Estimated by a model fitted to DFT

crystal & symmetry & system & functional & remark & result \\
\hline
aluminum nitride & - & hydrogen-iron pair (H$_{i}$–Fe$_{i}$) & ML-estimated HSE06 & shallow levels aren't counted & (+3/+2) level relative to the valence band maximum 0.56 eV \\
beta-gallium(III) oxide & C2/m & cadmium-arsenic pair (Cd$_{Ga}$–As$_{O}$) & ML-HSE06 & shallow levels aren't counted & (+6/+4) level relative to the valence band maximum 0.82 eV \\
zincblende silicon carbide & - & nitrogen-copper pair (N$_{C}$–Cu$_{Si}$) & ML-HSE06 & shallow levels aren't counted & (0/−1) level relative to the valence band maximum 0.71 eV \\
quartz (silica) & P3$_{2}$21 & nitrogen-lutetium pair (N$_{O}$–Lu$_{Si}$) & surrogate HSE06 & shallow levels aren't counted & (+1/0) level relative to the valence band maximum 1.91 eV \\